Estimated by a model fitted to DFT

| compound | method | remark | work of separation [J/m2] |
|---|---|---|---|
| cubic YB12(111)/cubic LaRu2(111) stack | ML-estimated r²SCAN+rVV10 | - | 4.54 |
| trigonal CaMg2As2(10-11)/rhombohedral RbYS2(10-14) stack | ML-estimated r²SCAN+rVV10 | - | 0.69 |
| Pmmn Cu3Al(021) on I4/mmm Ba2PbO4(001) | ML-estimated r²SCAN+rVV10 | this method failed a lab check: work of separation | 1.72 |
| tetragonal ZrH2(112)/rhombohedral AlF3(01-12) stack | ML-estimated r²SCAN+rVV10 | this method failed a lab check: work of separation | 0.96 |
| interface between Ca(111) and α-silicon nitride-type Si3N4(10−10) | ML-estimated r²SCAN+rVV10 | this method failed its lab check | 2.81 |
| cubic LuPd(110)/cubic ScNiSb(110) stack | ML-estimated r²SCAN+rVV10 | this method failed a lab check: work of separation | 2.37 |
| body-centered cubic W(111)/tetragonal FePt(001) stack | ML-estimated r²SCAN+rVV10 | - | 5.25 |
| hexagonal La(0001)/tetragonal FePt(101) stack | ML-estimated r²SCAN+rVV10 | - | 3.41 |
| cubic YIr2(110)/GdFeO3-type SrRuO3(100) stack | ML-estimated r²SCAN+rVV10 | - | 3.34 |
| Cmcm CrB(021) on Cmcm ZrSi(010) | ML-estimated r²SCAN+rVV10 | - | 4.9 |
| rhombohedral Al4C3(0001)/rhombohedral CaPtF6(01-12) stack | ML-estimated r²SCAN+rVV10 | - | 1.22 |
| rhombohedral Y2C(0001)/hcp Er(10-11) stack | ML-estimated r²SCAN+rVV10 | - | 2.02 |
| Pm-3m ErMg(110) on Fm-3m Rh(110) | ML-estimated r²SCAN+rVV10 | - | 4.65 |
| hexagonal La10Si8O3(10-10)/α-Ti3AlC2(0001) stack | ML-estimated r²SCAN+rVV10 | - | 2.73 |
| pyrite-type PdAs2(110)/spinel ZnRh2O4(110) stack | ML-estimated r²SCAN+rVV10 | this method failed a lab check: work of separation | 2.56 |
| cubic LaPt2(111)/tetragonal AlGaAs2(100) [zincblende (110)] stack | ML-estimated r²SCAN+rVV10 | this method failed a lab check: work of separation | 1.89 |
| hexagonal LiPd(10-10)/cubic TaN(100) stack | ML-estimated r²SCAN+rVV10 | - | 2.23 |
| trigonal Ta2C(0001)/rutile-type IrO2(100) stack | ML-estimated r²SCAN+rVV10 | - | 5.64 |
| Pm-3m YbIn(110) on I-42d CuGaS2(110) | ML-estimated r²SCAN+rVV10 | this method failed a lab check: work of separation | 1.56 |
| interface between Pd(111) and Y2SiO5(−111) | ML-estimated r²SCAN+rVV10 | this method failed a lab check: a work of adhesion's change between two substrates | 1.2 |
| InSe(0001) (P63/mmc)/monoclinic In6S7(101) stack | ML-estimated r²SCAN+rVV10 | - | 0.24 |
| layered LiNbO2(0001)/orthorhombic TlAgTe(001) stack | ML-estimated r²SCAN+rVV10 | - | 0.63 |
| P63/mmc Zr(10-10) on Im-3m W(100) | ML-estimated r²SCAN+rVV10 | - | 5.54 |
| cubic HoTe(100)/cubic Laves phase MgCu2(100) stack | ML-estimated r²SCAN+rVV10 | - | 1.5 |
| hexagonal NiSb(10-11)/tetragonal CuGaS2(110) stack | ML-estimated r²SCAN+rVV10 | this method failed a lab check: work of separation | 1.28 |
| I-42d CaGeN2(001) on Pm-3m KZnF3(100) | ML-estimated r²SCAN+rVV10 | - | 1.88 |
| C11b TaNi2(001)/cubic Li2Te(111) stack | ML-estimated r²SCAN+rVV10 | this method failed a lab check: work of separation | 1.22 |
| R-3m NaYS2(10-14) on P4/nmm CaHCl(001) | ML-estimated r²SCAN+rVV10 | - | 0.62 |
| cubic TiPtGe(110)/tetragonal CdGeAs2(101) stack | ML-estimated r²SCAN+rVV10 | - | 1.77 |
| orthorhombic Ru4Si3(001)/hexagonal Ho(10-10) stack | ML-estimated r²SCAN+rVV10 | - | 3.94 |
| Pm-3m TmAu(100) on Pm-3m HoTl(100) | ML-estimated r²SCAN+rVV10 | - | 2.8 |
| B2 TmTl(111)/hexagonal C(0001) stack | ML-estimated r²SCAN+rVV10 | - | 1.05 |